A fitted model's guesses for known or invented materials.

ML-r2SCAN meta-GGA predicts that V4NbC3N2 in R-3m has a permittivity at 633 nm (ε1) of -2.2.
ML-r2SCAN meta-GGA predicts that tetragonal SbCu3Zn2 in #123 has a permittivity at 633 nm (ε1) of -14.6.
ML-r2SCAN meta-GGA predicts that tetragonal Lu3Ag4Rh4Au in #111 has a permittivity at 633 nm (ε1) of -4.4.
ML-r2SCAN meta-GGA predicts that orthorhombic La3Ag9W2 in #71 has a permittivity at 633 nm (ε1) of -6.2.
ML-r2SCAN meta-GGA predicts that tetragonal LaPtSc in #109 has a permittivity at 633 nm (ε1) of -5.0.
ML-r2SCAN meta-GGA gives tetragonal Cr5Pt2Se in #139 a permittivity at 633 nm (ε1) of 3.9.
ML-r2SCAN meta-GGA predicts that tetragonal Zr2Rh5Ga in #123 has a permittivity at 633 nm (ε1) of 14.3.
ML-r2SCAN meta-GGA gives rhombohedral V2GaSn3Ge3 in #160 a permittivity at 633 nm (ε1) of 4.9.
ML-r2SCAN meta-GGA predicts that monoclinic Sr6LaYPd16 in #12 has a permittivity at 633 nm (ε1) of -0.5.
ML-r2SCAN meta-GGA gives hexagonal VNiBIr6Pt5 in #187 a permittivity at 633 nm (ε1) of -15.4.
ML-r2SCAN meta-GGA gives Dy9Tl2Pd33Pt6 in P42/nnm a permittivity at 633 nm (ε1) of 2.9.
ML-r2SCAN meta-GGA predicts that Hf2Ti3RhSb3 in P63/mcm has a permittivity at 633 nm (ε1) of 0.4.
ML-r2SCAN meta-GGA predicts that hexagonal Y9Mg15CuGe9Au3 in #194 has a permittivity at 633 nm (ε1) of 5.4.
ML-r2SCAN meta-GGA gives orthorhombic Sr2FeIn5 in #63 a permittivity at 633 nm (ε1) of -4.2.
ML-r2SCAN meta-GGA gives cubic ThSn3 in #221 a permittivity at 633 nm (ε1) of -11.2.
ML-r2SCAN meta-GGA gives rhombohedral Sr2NiPtIn6 in #166 a permittivity at 633 nm (ε1) of -6.7.